# Output of a DFT surrogate for materials that may not exist (not simulated directly)

[ML-r²SCAN + spin-orbit coupling] FrSbF4 (space group Pmmn): spin-splitting strength α in the conduction band = 0.0000 eV Å
[ML-r²SCAN+U] tetragonal W₄MnCuO₁₀ (space group P4₂/nbc, No. 133): energetic preference for ferromagnetism over the lowest-lying alternative ordering = -8 meV per magnetic atom